Sr3Os on amorphous ZrO2
functional: ML-DFT-r2SCAN
remark: a learned potential made the glass
unrelaxed work of separation: 2.8 J/m²

Li2S(110) [Pn-3m]/SiC(110) [F-43m] stack
functional: ML-r2SCAN+rVV10
remark: this method failed a lab check
work of separation: 1.5 J/m²

α-MoB-type MoB(112)/Ni(001) interface
functional: ML-r2SCAN+rVV10
remark: this method failed a lab check
work of separation: 4.7 J/m²

K2SrY2Ti2PtO10 in C2/m
functional: ML-r2SCAN+U
shear modulus: 66 GPa